Values estimated by a neural network for known or invented materials:

Crystal & Method & Remark & Mass per unit volume [g/cm^3] \\
\hline
amorphous Hf67Ti21Ta12 oxide & ML-r2SCAN+rVV10 & a learned potential made the glass & 8.25 \\
glassy Si0.77Li0.17Ca0.06Ox & ML-r2SCAN+rVV10 & a learned potential made the glass & 2.32 \\